Zr15HfO32 in P1 was studied in ML-r2SCAN meta-GGA, where its high-frequency dielectric constant ε∞ (r2SCAN) equals 4.9.

Within ML-r2SCAN meta-GGA, SmZnAsO in R-3m is found to have a high-frequency dielectric constant of 9.

Within ML-r2SCAN and r2SCAN+rVV10, Ra2As2Se5 in P21/c is found to have a high-frequency dielectric constant of 7.1.

BaPb2Hf2S7 in Cmc21 was studied in ML-HSE06 hybrid DFT, where its high-frequency dielectric constant equals 7.6.

CsSi3P2 in Fdd2 was studied in ML-HSE06 hybrid DFT, where its high-frequency dielectric constant equals 7.8.

Ca3Mg2Zn10O15 in Cmc21 was studied in ML-r2SCAN meta-GGA, where its high-frequency dielectric constant ε∞ (r2SCAN) equals 3.8.

Hf2B2O7 in C2/m was studied in ML-r2SCAN meta-GGA, where its high-frequency dielectric constant ε∞ (r2SCAN) equals 3.7.

Within ML-HSE06 hybrid DFT, CsScGeS3 in P21/m is found to have a high-frequency dielectric constant of 5.8.

rubidium ferrite in Pna21 was studied in ML-r2SCAN meta-GGA, where its high-frequency dielectric constant equals 3.6.

alpha-lithium zirconium phosphate was studied in ML-r2SCAN meta-GGA, where its high-frequency dielectric constant equals 2.9.

Ca2Mg4HgGe2O11 in P21/c was studied in ML-r2SCAN and HSE06, where its high-frequency dielectric constant equals 3.3.

Within ML-HSE06 hybrid DFT, Ge6ThO8 in F-43m is found to have a high-frequency dielectric constant of 4.3.

Within ML-r2SCAN meta-GGA, KNa2PO4 in P21/c is found to have a high-frequency dielectric constant of 2.3.

KBi(SO4)2 in R32 was studied in ML-r2SCAN and HSE06, where its high-frequency dielectric constant equals 2.8.

Within ML-r2SCANh, Sr2AlHO3 in I4mm is found to have a high-frequency dielectric constant of 3.4.

BaSrI4 in P212121 was studied in ML-r2SCAN and r2SCAN+rVV10, where its high-frequency dielectric constant equals 3.8.

BaRh2O6 in P-31m was studied in ML-HSE06 hybrid DFT, where its high-frequency dielectric constant equals 10.

CuSr4O5 in I4/mmm was studied in ML-HSE06 hybrid DFT, where its high-frequency dielectric constant equals 3.8.

CdInAlO4 in Imma was studied in ML-r2SCAN meta-GGA, where its high-frequency dielectric constant equals 3.9.

K2Li4Hf3Mg3O12 in Cmcm was studied in ML-r2SCAN meta-GGA, where its high-frequency dielectric constant equals 3.3.

Within ML-HSE06, on the structure from r2SCAN+rVV10, PdOSe in P213 is found to have an optical dielectric constant ε∞ calculated with HSE06 of 13.

Sr3Ga4(PO4)6 in P-1 was studied in ML-HSE06, on the structure from r2SCAN+U, where its high-frequency dielectric constant equals 2.8.

Cs3AsNb2O6F6 in Pc was studied in ML-r2SCAN meta-GGA, where its high-frequency dielectric constant equals 3.0.

WGeO5 in Pnma was studied in ML-r2SCAN meta-GGA, where its high-frequency dielectric constant equals 4.1.